Rough figures, taken from calculations and perturbed at random.

For diffusion of interstitial P in zinc-blende ZnSe (charge state +1), the approximate r²SCAN 3D migration barrier is about 0.4 eV.
With the approximate HSE06 + spin-orbit coupling functional, the conduction band offset ΔE_c (positive if lower in In0.0625Al0.9375Sb) for an InAlSb (6.25% In)/In0.75Al0.25As0.9375Sb0.0625 heterostructure, pseudomorphic on In0.875Ga0.125As(001) works out to -0.82 eV.
Approximate r²SCAN segregation energy at the most favorable site for Al with Ge in solid solution (850 K): about -0.33 eV.
In approximate HSE06, the (+/0) defect level below the bottom of the conduction band associated with a Ga antisite on the As site next to a Ga antisite on the As site in zinc-blende GaAs (F-43m, no. 216) is 1.25 eV.
Here the segregation energy E_seg from the Si0.5Ge0.5 interior for indium occupying Ge or Si lattice sites at the interface of Si0.5Ge0.5 on (001)-oriented silicon (2D concentration of 1.69×10¹⁴ atoms per cm²) (remark: the alloy is an ordered stand-in) is given by approximate r²SCAN as about 0.1 eV.
Density functional theory with approximate r2SCAN+rVV10 puts the unrelaxed work of adhesion for the IrTe2/ML WSSe (S side down) junction at 1.03 J m-2.
The predicted unrelaxed W_sep for crystalline Zr3Hf on amorphous ZrO2 with 7 O/nm² between them (remark: a learned potential made the glass), using approximate r²SCAN, is about 3.40 J m-2.
Note on PtSTe/TiNBr bilayer (remark: unreliable, as it has next to no gap): conduction band offset ΔE_c (positive if lower in TiNBr) with approximate r2SCAN+rVV10 with HSE06 band edges is 0.36 eV.
In approximate HSE06, the E_bind (> 0 is attractive) for neutral pair from neutral constituents associated with a Si vacancy next to an O interstitial defect in zinc-blende Si0.5Ge0.5 (F-43m, no. 216, ordered alloy phase) (remark: v_Si–O_i(0) can rearrange into a lower defect) is about 1.16 eV.
Note on Ga substituting for Ge next to an O vacancy in rutile GeO2 (P4_2/mnm, no. 136): metastable (0/-) defect level below the bottom of the conduction band with approximate HSE06 is 0.98 eV.
For As substituting for N next to Cd substituting for Ga in hexagonal GaN (remark: As_N–Cd_Ga can rearrange into a lower defect), the minimum computed energy of the pair at 3.73 Å relative to the pair at its shortest separation (total charge -1) at the approximate r²SCAN level of theory is -0.41 eV.
The approximate r²SCAN value of the segregation energy E_seg from the Si0.5Ge0.5 interior for aluminum occupying Ge or Si lattice sites at the interface of Si0.5Ge0.5 on (001)-oriented silicon (2D concentration of 0.84×10¹⁴ atoms per cm²) (remark: the alloy is an ordered stand-in) is about 0.1 eV.
Property: conduction band offset ΔE_c (positive if lower in AlN); system: an AlN/AlGaN (43.75% Al) heterostructure, pseudomorphic on AlN(10−10); approximate HSE06 + spin-orbit coupling value: about -0.93 eV.
The (+/0) defect level above the top of the valence band for N substituting for C next to Ti substituting for Si in 4H-SiC, according to approximate r²SCAN, is about 2.3 eV.
The entry for Pnnm InS(100) on P-4m2 Si3Ge(112) [diamond structure (110)] records the approximate r2SCAN+rVV10 with HSE06 band edges valence band offset ΔE_v (positive if lower in Si3Ge) as about -1.7 eV.
